# Values estimated by a neural network for known or invented materials

We ran ML-r²SCAN on Ga2Al2GeS8 (#12) and found that its isotopically pure average lattice thermal conductivity at 300 K (r2SCAN, BTE) is 5.0 W/(m·K).